# Machine-learning estimates for possibly hypothetical materials

We ran ML-HSE on the (11-20) surface of NaCo2AuO4 (P63/mmc) (from the bulk band edges) and found that its ionization energy is 5.3 eV.